Output of a DFT surrogate for possibly hypothetical materials (not first-principles results).

Hg0.5Cd0.5Te/Zn0.25Cd0.4375Mg0.3125Te (substrate: CdTe(001)) by ML-HSE06 + SOC (remark: this method failed a lab check) => conduction band lineup (Zn0.25Cd0.4375Mg0.3125Te measured from Hg0.5Cd0.5Te) 0.96 eV
amorphous Ti84Al16 oxynitride with 59% N by ML-r2SCAN+rVV10 (remark: a learned potential made the glass) => gravimetric density 4.07 g/cm³
tetragonal BaTe2(112)/monoclinic Y2SiO5(10-1) by ML-r2SCAN+rVV10 (remark: this method failed a lab check) => work of interfacial separation 0.90 J m-2
B2 Ga1 Ta2(11-20) slab (P-6m2) by ML-r2SCAN => E_surf 2.66 J m-2